Approximate values: calculated results with some random noise added.

Approximate r2SCAN meta-GGA formation energy of a vacancy for vanadium migration by the vacancy mechanism in Ta (Im-3m, bcc, on Ta's site, paired with a vacancy of Ta): 2.48 eV.
Q: What is the approximate r2SCAN meta-GGA formation energy of a vacancy for vacancy-mediated Mn diffusion on the Ti sublattice in hcp Ti (P63/mmc)? A: about 2.6 eV.
Approximate r2SCAN meta-GGA puts the formation energy of a vacancy for vacancy-mediated Ta diffusion on the Rh sublattice in Rh at 1.6 eV.
Property: formation energy of a vacancy; system: vacancy-mediated Ag diffusion on the Cu sublattice in Cu; approximate r2SCAN meta-GGA value: 0.76 eV.
Next is Pt migration by the vacancy mechanism in Cu (Fm-3m, fcc, on Cu's site, paired with a vacancy of Cu), where approximate r2SCAN meta-GGA puts the formation energy of a vacancy at about 1.63 eV.
Note on vacancy-mediated Cu diffusion on the Mo sublattice in Mo: formation energy of a vacancy with approximate r2SCAN meta-GGA is about 3.57 eV.
In the case of Pd migration by the vacancy mechanism in Ir (Fm-3m, fcc, on Ir's site, paired with a vacancy of Ir), the formation energy of a vacancy from approximate r2SCAN meta-GGA is 1.71 eV.
The approximate r2SCAN meta-GGA formation energy of a vacancy for vacancy-mediated Cr diffusion on the Ni sublattice in Ni is about 1.7 eV.
Our approximate r2SCAN meta-GGA estimate of the formation energy of a vacancy for vacancy-mediated Ti diffusion on the Ag sublattice in Ag is about 0.81 eV.
For vacancy-mediated Ru diffusion on the Au sublattice in Au, the approximate r2SCAN meta-GGA formation energy of a vacancy is 0.37 eV.
